{"formula": "Ir2Ga7Zn", "sg": "P-4m2", "xc": "ML-r2SCAN meta-GGA", "√⟨v_F²⟩ [×10⁵ m/s]": 6.43}
{"formula": "VNi5Zn7", "sg": "Imm2", "xc": "ML-r2SCAN meta-GGA", "√⟨v_F²⟩ [×10⁵ m/s]": 2.90}